All results below come from a machine-learned surrogate that estimates what the named method would give; none is a calculation or measurement. Some random noise has been added.

Estimated r2SCAN predicts the dopant segregation energy for a single Cu interstitial at the MoNi3/Ge(111) interface (remark: an idealized interface) to be -1.8 eV.
Modelling Ni at an interstitial site located at the Si(110)/Ru (hcp) boundary (remark: an idealized interface) with estimated r2SCAN, one finds that the bulk-to-interface segregation energy is -1.8 eV.
Checked the estimated r2SCAN interface segregation energy (lowest-energy interface site minus semiconductor bulk site) for the TaB (relaxed from COD 2310099)/Si(110) interface with substitutional S (remark: an idealized interface) and got -2.2 eV.
The estimated r2SCAN number for the interface segregation energy (lowest-energy interface site minus semiconductor bulk site) of Zn at an interstitial site at the TiAl2/Si(110) interface (remark: an idealized interface) is -2.3 eV.
Evaluating the best-site segregation energy for the B_i defect where ZrGe2 meets Ge(001) (remark: an idealized interface) with estimated r2SCAN gives about -3.19 eV.
For a system consisting of Sn substituting for Si at the buried interface of Nb4N5-covered Si(001) (remark: an idealized interface), the estimated r2SCAN segregation energy is 0.0 eV.
Evaluating the dopant segregation energy (positive if the dopant prefers the semiconductor interior to every interface site) for an extra vanadium atom between lattice sites at the ZrGe2 (C49)/Ge(001) interface (remark: an idealized interface) with estimated r2SCAN gives -3.0 eV.
The estimated r2SCAN data give the segregation energy (energy change on moving the dopant from inside the semiconductor to its most stable interface site) for the Zn_Si substitutional defect at the Si(111) face beneath a layer of Ta5Si3 (remark: an idealized interface) as about -2.2 eV.
Our estimated r2SCAN estimate of the dopant segregation energy (positive if the dopant prefers the semiconductor interior to every interface site) for an interface between Cr and SiGe(001) containing substitutional Te (remark: an idealized interface) is -1.5 eV.
For the N_i defect where LaC2 meets Si(001) (remark: an idealized interface), the interface segregation energy (referenced to the dopant inside the semiconductor, negative if the best interface site attracts it) at the estimated r2SCAN level of theory is -3.6 eV.
The interface segregation energy (referenced to the dopant inside the semiconductor, negative if the best interface site attracts it) obtained with estimated r2SCAN for an extra Mn atom between lattice sites at the boundary between Si(001) and a film of amorphous TaYO4 (remark: an idealized interface; a learned potential made the glass) is about -0.18 eV.
In estimated r2SCAN, the segregation energy (negative when the best interface site is more stable than a site inside the semiconductor) associated with the RuO2 (rutile type)/Ge(001) heterointerface hosting Mg substituting for Ge (remark: an idealized interface) is about -3.9 eV.
The estimated r2SCAN number for the dopant segregation energy of one Mg atom in place of a host Si atom in the interfacial region of YIn/Si(111) (remark: an idealized interface) is -2.24 eV.
Applied to the Mn interstitial at the interface of Si(001) with an overlayer of amorphous Y0.8Sr0.2O1.4 (remark: an idealized interface; a learned potential made the glass), estimated r2SCAN gives the interface segregation energy as 0.8 eV.
Method: estimated r2SCAN; property: segregation energy (dopant energy at the best interface site minus that inside the semiconductor); structure: the Hf (hcp)/Si(001) heterointerface hosting a substitutional Al atom (remark: an idealized interface); value: -1.11 eV.
For an interface between V2B3 and Si(001) containing the B-on-Si substitution (remark: an idealized interface), we find the estimated r2SCAN minimum segregation energy (interface minus semiconductor interior, at the most favourable site) to be -1.4 eV.
